Estimated by a model fitted to DFT

ML-estimated HSE predicts that a fluorine dopant on a carbon site neighboring a nitrogen dopant on a carbon site in 3C-carborundum (remark: shallow levels aren't counted) has a transition level ε(+/0) measured from the VBM of 1.93 eV.
ML-estimated HSE gives a molybdenum dopant on an aluminum site neighboring an interstitial chlorine atom in theta-aluminum(III) oxide (remark: shallow levels aren't counted) a transition level ε(2+/+) measured from the VBM of 1.78 eV.
ML-HSE gives a phosphorus dopant on a nitrogen site neighboring a tin dopant on a boron site in hexagonal boron nitride (remark: shallow levels aren't counted) a transition level ε(3+/+) measured from the VBM of 0.22 eV.
ML-estimated HSE predicts that substitutional silver neighboring an interstitial lithium atom in diamond-cubic germanium (remark: shallow levels aren't counted) has an acceptor ionization energy (0/-) of 0.31 eV.
surrogate HSE gives an interstitial sodium atom neighboring an interstitial vanadium atom in diamond cubic elemental silicon (remark: shallow levels aren't counted) a transition level ε(2+/+) measured from the VBM of 0.57 eV.
estimated HSE predicts that an iron dopant on a silicon site neighboring a silicon monovacancy in hafnium(IV) silicate in I4_1/amd (remark: shallow levels aren't counted) has a transition level ε(+/0) measured from the VBM of 1.18 eV.
estimated HSE gives an oxygen monovacancy neighboring an interstitial potassium atom in m-hafnium(IV) oxide (remark: shallow levels aren't counted) a transition level ε(2+/+) measured from the VBM of 3.51 eV.
estimated HSE predicts that an aluminum dopant on a silicon site neighboring a beryllium dopant on a silicon site in sinoite (disilicon dinitride oxide) (remark: shallow levels aren't counted) has a transition level ε(+/0) measured from the VBM of 0.22 eV.
surrogate HSE gives a lithium dopant on a zinc site neighboring a silicon dopant on an oxygen site in indium gallium zinc oxide in P2/m (an ordered alloy) (remark: shallow levels aren't counted) an acceptor ionization energy (0/-) of 2.61 eV.
ML-estimated HSE predicts that an yttrium dopant on a gallium site neighboring a gallium monovacancy in hexagonal gallium mononitride (remark: shallow levels aren't counted) has an acceptor ionization energy (0/-) of 1.46 eV.
ML-predicted HSE predicts that a lithium dopant on an aluminum site neighboring the nitrogen self-interstitial in 2H-aluminium nitride (remark: shallow levels aren't counted) has a transition level ε(2-/3-) measured from the VBM of 4.35 eV.
ML-predicted HSE gives an iodine dopant on an oxygen site neighboring a potassium dopant on a tin site in tetragonal rutile tin(IV) oxide (remark: shallow levels aren't counted) a transition level ε(-/2-) measured from the VBM of 1.79 eV.
estimated HSE gives a fluorine dopant on an oxygen site neighboring an interstitial chromium atom in bixbyite diindium trioxide in Ia-3 (remark: shallow levels aren't counted) a transition level ε(3+/2+) measured from the VBM of 1.78 eV.
ML-estimated HSE predicts that a chlorine dopant on an oxygen site neighboring a niobium dopant on a copper site in red copper oxide in Pn-3m (remark: shallow levels aren't counted) has a transition level ε(3+/+) measured from the VBM of 0.12 eV.
ML-HSE predicts that a calcium dopant on an yttrium site neighboring an interstitial vanadium atom in C-type yttrium sesquioxide (remark: shallow levels aren't counted) has an acceptor ionization energy (0/-) of 4.84 eV.
surrogate HSE predicts that Mg on Ga's site next to Na on Ga's site in zinc-blende GaP in F-43m (remark: shallow levels aren't counted) has an acceptor ionization energy (0/-) of 0.18 eV.